Output of a DFT surrogate for known or invented materials.

ML-DFT (r2SCAN) predicts that NiMn₂Zn (No. 119) has a cohesive energy (E_coh) of 3.31 eV per atom.

ML-r²SCAN+U gives Cd₂V₃O₈ (No. 65) a vibrational free energy at 100 K of 64.7 meV per atom.

ML-r²SCAN with spin–orbit coupling predicts that Cs₆SrBr₈ (No. 148) has a conduction-band spin-splitting constant α of 0.0000 eV Å.

ML-DFT (r2SCAN) gives La₁₂Ga₃Co₇Rh₂ (No. 15) a magnitude of the spin polarization at the Fermi level of 0.8 %.

ML-hybrid DFT (HSE06) predicts that YSc7Ga10N18 (R-3) has a predicted minimum vertical gap between the valence and conduction bands of 3.34 eV.

ML-r²SCAN+rVV10 predicts that a film of Cmcm ZrSi₂(021) on Pmmn CuTe(001) has a contact potential Vc of 0.22 eV.

ML-DFT (r2SCAN) gives Ca₃Si₂AgPd₆ (No. 166) a volume of 18.3 Å³ per atom.

ML-DFT (r2SCAN) predicts that OsCo₄Ga₅ (No. 25) has a density of states at the Fermi level of 0.297 per eV per atom.

ML-DFT (r2SCAN) gives Li₂Nb₁₂V₆P₉C₂₅ (No. 189) an ε2^inter(1.25 eV) of 16.9.

ML-r²SCAN+U predicts that Hf₂VP₂N₂O₁₅ (No. 2) has a vibrational free energy at 298 K of 68 meV per atom.

ML-r²SCAN and HSE06 predicts that BiTiRuO₆ (No. 149) has a maximum shear piezoelectric response d_shear of 15.5 pC/N.

ML-r²SCAN+rVV10 gives a Fe(110)/NbB(010) stack (remark: this method failed a lab check) a contact angle of 55 deg.

ML-r²SCAN+rVV10 predicts that Fm-3m ThN(100) on P4/mmm TiAl(101) has a contact potential Vc of -1.96 eV.

ML-r²SCAN shifted to the HSE06 gap predicts that TlPbBF₆ (No. 74) has an Abbe value of 39.2.

ML-DFT (r2SCAN) predicts that tin(II) tungstate (No. 52) has a strongest IR peak position of 559 cm-1.

ML-r²SCAN+rVV10 gives a film of Pm3̄m RuAl(111) on Immm CsO(010) a shortest nearest-neighbour distance across the interface of 1.84 Å.

ML-r²SCAN+rVV10 gives SrY₅P₆ (No. 12) a smallest principal plasma frequency of 2.74 eV.

ML-r²SCAN+rVV10 predicts that amorphous Si81Al13N6 oxynitride with 33% N (remark: a learned potential made the glass) has an avg. CN of cations of 4.03.

ML-DFT (r2SCAN) predicts that MnHf4Se8 (C2/m) has an elastic anisotropy index Aᵁ of 0.61.

ML-DFT (r2SCAN) predicts that Sr₁₄Ga₈Ge₃ (No. 52) has a modulus of hydrostatic compression of 30 GPa.

ML-PBEsol+U predicts that BaDyCuFeO₅ (No. 99) has a frequency of the highest polar LO mode of 667 cm-1.

ML-r²SCAN+rVV10 predicts that Hf₅PdBi₃ (No. 193) has an elastic modulus (E) of 131 GPa.

ML-DFT (r2SCAN) predicts that Pu₂Mg₃Cu₃₂ (No. 189) has an absorptive part ε2 of the interband dielectric function averaged from 800 to 2500 nm of 62.4.

ML-DFT (r2SCAN) predicts that LiCuP₂S₆ (No. 84) has a largest atom-resolved magnetic moment of 0.39 Bohr magnetons.